# Learned estimates of DFT results for known or invented materials (not simulated directly)

formula  space group  system  theory  remark  result
amorphous Ta55Hf26Ti19 oxide  -  -  ML-r2SCAN+rVV10  a learned potential made the glass  Young's modulus (Y) 107 GPa
Ga3Co4Sc9(110) surface  P4/mmm, No. 123  -  an ML model of the study of adsorption in HSE06+D4 (starting from r2SCAN's structures)  -  adsorption energy of hydrogen from HSE06 with the D4 dispersion correction -1.31 eV
ZnGaH5N4F4  P1  (110) surface  ML-r2SCAN+rVV10  -  γ_surf 0.42 J/m²
cubic NdSe(100)/rhombohedral ScBO3(10-14) Schottky contact  -  -  ML-r2SCAN+rVV10 with HSE06 band edges  this method failed a lab check; 4f levels left out  n-type Schottky barrier 1.01 eV
amorphous Si–Sc–La–O (20.5 at.% Si, 9 at.% Sc, 6.5 at.% La and 64.1 at.% O)  -  -  ML-r²SCAN  a learned potential made the glass  static dielectric constant ε0 10.2
Al3RuZr2  P6_3/mmc, No. 194  -  ML-r²SCAN  -  E_f -0.69 eV per atom
junction between β-Al0.5In0.5GaO3 and β-(Al0.75Ga0.25)2O3, (−201) orientation, at the in-plane lattice constant of β-Ga2O3  -  -  an ML model of a dielectric-dependent hybrid + spin-orbit coupling  this method failed a lab check  conduction band discontinuity ΔEc (positive if higher in β-Al1.5Ga0.5O3) 1.11 eV
junction between AlAs and GaAsSb (18.75% Sb), (001) orientation, at the in-plane lattice constant of GaSb  -  -  ML-HSE06 + spin-orbit coupling  this method failed a lab check  valence band discontinuity ΔEv (positive if higher in AlAs) -0.64 eV
amorphous La–Si–Al–O (25 at.% La, 7.3 at.% Si, 6.2 at.% Al and 61.5 at.% O)  -  -  ML-r²SCAN  a learned potential made the glass  predicted Eg including tail states 4.21 eV
YB12 on 6H-SiC(0001)  -  -  ML-r2SCAN with HSE06 band edges  this method failed a lab check  n-type Schottky barrier 0.92 eV
Ni3OF5(010) surface  Amm2, No. 38  from the bulk band edges  ML-HSE  -  ionization potential (IP) 7.84 eV
UScGdO6  Pmmn, No. 59  -  ML-r²SCAN  -  high-frequency dielectric constant ε∞ (r2SCAN) 5.16
C14H11ClO2  P-1, No. 2  -  ML-r2SCAN+rVV10  -  CBM effective mass 6.9 m_0
PbSn2MgK4Br12(021) surface  Cm, No. 8  -  ML-r2SCAN+rVV10  -  γ_surf 0.22 J/m²
TaAlSr4O8  Cmmm, No. 65  -  ML-r²SCAN  -  CBM effective mass 1.02 m_0
Ni6Cr3Ca3K7F34  P-31c, No. 163  -  ML-HSE  -  predicted bandgap energy 5.39 eV